Output of a DFT surrogate for materials that may not exist (not simulated directly)

[ML-HSE06] C2H7LaO8S (P-1), (001) surface, from the bulk band edges: VBM depth below vacuum = 8.09 eV
[ML-HSE06] (110)-oriented CaCo2O4 surface (P4122, tetragonal), from the bulk band edges: VBM depth below vacuum = 5.62 eV
[ML-r2SCAN] (101)-oriented As5Ir5Ta4 surface (I-4, tetragonal), from the bulk band edges: VBM depth below vacuum = 4.91 eV
[ML-r²SCAN+rVV10] Sn8H11GeO7 (P-1), (100) surface, from the bulk band edges: VBM depth below vacuum = 5.01 eV
[ML-HSE06] (100)-oriented rock salt potassium hydride surface, from the bulk band edges: VBM depth below vacuum = 4.49 eV
[ML-HSE06] (100)-oriented F13Rb5Zr2 surface (C2/m, monoclinic), from the bulk band edges: VBM depth below vacuum = 8.00 eV
[ML-HSE06] CsRb2BO3 (Pmmn), (100) surface, from the bulk band edges: VBM depth below vacuum = 3.70 eV
[ML-HSE06] (010)-oriented AgSO4·H2O surface (P-1, triclinic), from the bulk band edges: VBM depth below vacuum = 8.47 eV
[ML-r2SCAN] (102)-oriented Ba2NiO3 surface (Immm, orthorhombic), from the bulk band edges: VBM depth below vacuum = 3.08 eV
[ML-HSE06] (10-14)-oriented iron carbonate surface (R-3c, rhombohedral), from the bulk band edges: VBM depth below vacuum = 6.30 eV
[ML-r2SCAN] (10-2)-oriented O3SbY3 surface (C2/m, monoclinic), from the bulk band edges: VBM depth below vacuum = 3.20 eV
[ML-HSE06] RbZnAs (P63/mmc), (10-10) surface, from the bulk band edges: VBM depth below vacuum = 3.05 eV